Estimates for ideal, clean interfaces

orthorhombic Nb5B6(010) on orthorhombic HfSi(001) by ML-r2SCAN+rVV10 → separation work 3.88 J m-2
cubic ScRh3(110) on orthorhombic MoO3(100) by ML-r2SCAN+rVV10 (remark: this method failed a lab check: work of separation) → separation work 2.22 J m-2
cubic ScNi2(111) on tetragonal In(101) by ML-r2SCAN+rVV10 → separation work 2.67 J m-2
cubic TiTc(100) on cubic BaSe(100) by ML-r2SCAN+rVV10 (remark: this method failed a lab check: work of separation) → separation work 1.33 J m-2